Estimates, from a fitted model

For each compound: ML-estimated enthalpy of formation [eV/atom]; ML-estimated thermal conductivity [W m⁻¹ K⁻¹]
Y7Ru3: -0.29, 1.91
HfCu2: -0.18, 23.7
La2Zn6W2Br3N9: -0.82, 2.64
Cs8SnS6: -1.29, 0.493
RbGaH4: -0.23, 2.04
TeS: 0.00, 1.91
Ho2Se3: -2.10, 1.98
Te5Al3: -0.67, 1.91